Surrogate-model predictions

ML-predicted r²SCAN+rVV10 gives the Ta-terminated 211 MAX-type Ta2AlC(0001)/Au(001) interface (remark: this method has passed no lab check, and failed one on pairs that react) a work of separation of 4.15 J/m².

ML-predicted r²SCAN+rVV10 gives a film of ScGe(001) (Cmcm) on YGe3(010) (Cmcm) a work of separation of 1.93 J/m².

ML-predicted r²SCAN+rVV10 gives a film of Zr3AlN(021) (Cmcm) on CaWO4(001) (I41/a) (remark: this method failed a lab check: work of separation) a work of separation of 1.69 J/m².

ML-predicted r²SCAN+rVV10 gives the tugarinovite-type MoO2(−101)/TiN(001) interface (remark: this method has passed no lab check, and failed one on pairs that react) a work of separation of 2.02 J/m².

ML-predicted r²SCAN+rVV10 predicts that a film of ZnTe(110) (F-43m) on AlInAs2(100) (P-4m2) [zincblende (110)] has a work of separation of 1.37 J/m².

ML-predicted r²SCAN+rVV10 gives a film of BaCu4S3(010) (Cmcm) on ZnO(10-10) (P63mc) a work of separation of 0.78 J/m².

ML-predicted r²SCAN+rVV10 predicts that I4/mcm Hf2Ge(112) on P213 CoSi(111) has a work of separation of 4.22 J/m².

ML-predicted r²SCAN+rVV10 gives a film of Nb(100) (Im-3m) on AuSn4(010) (Ccce) a work of separation of 3.06 J/m².